Machine-learning estimates, not calculations

B2 NdZn (111) covered by trigonal Ta2C (0001) / ML-predicted r²SCAN+rVV10 / work of separation: 3.57 J/m²
Pm-3m ErMg(100) on Cmcm ScSi(111) / ML-predicted r²SCAN+rVV10 / work of separation: 2.3 J/m²
body-centered cubic W (100) covered by tetragonal Ba2Nb5O9 (001) / ML-predicted r²SCAN+rVV10 / work of separation: 2.74 J/m²
orthorhombic MgTi2O5 (001) covered by orthorhombic Zr3AlN (001) / ML-predicted r²SCAN+rVV10 (remark: this method failed a lab check: work of separation) / work of separation: 2.59 J/m²
I4/m Ti5Se4(100) on P63/mmc TiSe(10-10) / ML-predicted r²SCAN+rVV10 / work of separation: 0.99 J/m²
tetragonal ZnSiAs2 (101) covered by cubic AlAs (110) / ML-predicted r²SCAN+rVV10 / work of separation: 0.9 J/m²
GdFeO3-type SrRuO3 (010) covered by cubic TmAu (100) / ML-predicted r²SCAN+rVV10 / work of separation: 4.88 J/m²
corundum-type Al2O3 (01−12) with a Tl (0001) overlayer / ML-predicted r²SCAN+rVV10 (remark: this method failed a lab check: a work of adhesion's change between two substrates) / work of separation: 0.5 J/m²
Im-3m Ra(110) on Fm-3m PtSn2(110) / ML-predicted r²SCAN+rVV10 / work of separation: 1.55 J/m²
R-3m HgIn(01-12) on Im-3m Ta(110) / ML-predicted r²SCAN+rVV10 / work of separation: 2.65 J/m²
hexagonal SrAs (10-10) covered by rhombohedral MoS2 (0001) / ML-predicted r²SCAN+rVV10 / work of separation: 0.68 J/m²
cubic MgSe2 (100) covered by cubic ZnS (110) / ML-predicted r²SCAN+rVV10 / work of separation: 0.4 J/m²
pyrite-type PdAs2 (100) covered by cubic Fe3O4 (100) / ML-predicted r²SCAN+rVV10 / work of separation: 1.78 J/m²
trigonal Ge2As2Te5 (0001) covered by trigonal MgCl2 (0001) / ML-predicted r²SCAN+rVV10 / work of separation: 0.19 J/m²
trigonal La2O3 (01-11) covered by rhombohedral HgIn (01-12) / ML-predicted r²SCAN+rVV10 (remark: this method failed a lab check: work of separation) / work of separation: 0.7 J/m²
wolframite-type InNbO4 (010) covered by tetragonal PdHg (101) / ML-predicted r²SCAN+rVV10 (remark: this method failed a lab check: work of separation) / work of separation: 0.83 J/m²
tetragonal TiAl3 (112) covered by trigonal Ag2F (10-10) / ML-predicted r²SCAN+rVV10 / work of separation: 2.48 J/m²
CuAu-type NbIr (110) covered by orthorhombic Ti3B4 (001) / ML-predicted r²SCAN+rVV10 / work of separation: 4.16 J/m²
orthorhombic inverse perovskite Sr3SiO (010) covered by monoclinic ScTaO4 (010) / ML-predicted r²SCAN+rVV10 / work of separation: 1.54 J/m²
bct In (101) covered by trigonal Ni2In3 (10-10) / ML-predicted r²SCAN+rVV10 / work of separation: 1.93 J/m²
hexagonal LiO (10-12) covered by hexagonal Nd (0001) / ML-predicted r²SCAN+rVV10 (remark: this method failed a lab check: work of separation) / work of separation: 5.96 J/m²
half-Heusler NdPdBi (110) covered by MgCu2-type YPt2 (110) / ML-predicted r²SCAN+rVV10 (remark: this method failed a lab check: work of separation) / work of separation: 2.35 J/m²
P6/mmm TiB2(0001) on I4/mcm CuAl2(101) / ML-predicted r²SCAN+rVV10 / work of separation: 4.05 J/m²
cubic BaF2 (111) covered by cubic ZnS (111)A / ML-predicted r²SCAN+rVV10 / work of separation: 0.54 J/m²